Estimates, from a fitted model

Columns: ML-estimated room-temperature thermal conductivity [W/m·K]; ML-estimated melting point [K]
Si3N3.4132Cl0.2968O0.22 | 18.6 2041
YbNi4Co | 33.4 1582
Hf3Ni3O4 | 8.7 2091
Eu2SeO6 | 4.83 1499
Dy2Zr3O9 | 2.10 2570
CaHg2Sb2 | 1.12 862
cubic ZrAs3 (Im-3, No. 204) | 6.9 1486
SrGeIn2S6 | 0.91 1228
EuCdHfS4 | 1.41 1536
SmTa5Ni4Sb16 | 7.6 1413
monoclinic CsTeF5 (P21/c, No. 14) | 0.61 602
CrInSe3 (Pnma) | 1.65 1214
Pr4Ti3O12 | 2.01 2042
CuCr1.88Sn0.12S4 | 2.13 1456
tetragonal CaGeP2 (I-42d, No. 122) | 7.3 1300
SrCuIr2O6 (P21/c) | 3.69 1545
Al2Ga7Sb6P3 | 6.6 1111
Cd2SiS4 | 1.60 1324
Ge2Ru | 6.1 1514
Ce4PtO7 | 3.27 2469
AlAs4 | 3.74 993
Cd0.42Zn0.42Be0.04Mg0.12Se | 2.00 1391
Al2Ir | 51 1880
KGaS2 | 2.77 1174
HfSnOs | 8.8 2221
trigonal Na3DySb2 (P-3m1, No. 164) | 1.64 1260
ZnSiS3 | 2.25 1073
Ho1.96Ni0.04O3 | 7.1 2652
Hf0.06Ti0.94S3 | 3.24 1302
Ge3H2Se7 | 1.68 578
NdHS | 3.36 1820
SmSCl | 1.36 1444